Mn3Ir4B (P-6m2) / ML-DFT-r2SCAN / shear modulus μ: 112 GPa
Ac6As2P3Te (R3m) / ML-DFT-r2SCAN / shear modulus μ: 38 GPa